# Values estimated by a neural network for possibly hypothetical materials

ML-DFT-HSE06 gives C16H13BrN2O6 [P21] a predicted bandgap of 3.21 eV.

ML-DFT-HSE06 gives AgCuIn2S4 [R3m, No. 160] a predicted bandgap of 0.54 eV.

ML-DD-RSH-CAM with spin-orbit coupling predicts that TaAl2Ag3SeS6 [C2] has a predicted bandgap of 3.01 eV.

ML-DFT-HSE06 gives BaPa4CuO12 [P-1, No. 2] a predicted bandgap of 3.69 eV.